Estimates, from a fitted model

For each compound: ML-estimated band-gap energy [eV]; ML-estimated highest phonon frequency [cm⁻¹]; ML-estimated formation enthalpy [eV/atom]; ML-estimated thermal conductivity [W/(m K)]
BeAg9S3Cl3Br2 is 1.88 490 -0.48 0.251
CaSeF is 1.98 390 -2.8 2.23
BaTi0.69Zr0.31O3 is 3.22 690 -3.5 3.21
Na0.2K0.8LiS is 3.95 400 -1.4 2.18
La3GeAgSe7 is 1.98 270 -1.6 0.74
TlAsSe3 is 1.33 280 -0.18 0.65
YAgOSe is 2.22 460 -2.1 1.73
CsCdH3 is 3.84 1300 -0.15 1.48
Ge0.5Sn0.5Sb4Te7 is 0.36 170 -0.17 0.72
Cs1.94K0.06Te is 3.35 93 -1.3 0.67
Si3Bi4S6O6 is 2.19 860 -1.4 1.74
Mo0.52W0.48Se2 is 1.57 350 -0.72 24.5
Sc0.28Yb0.72VO4 is 3.64 930 -3.1 3.86
Ba3CoN3 is 0.42 830 -0.69 1.15
Cd3.9Zn0.1GeS6Co0.005 (No. 9) is 2.53 390 -0.69 1.61
K2Ti(BO3)2 is 3.73 1200 -2.8 3.54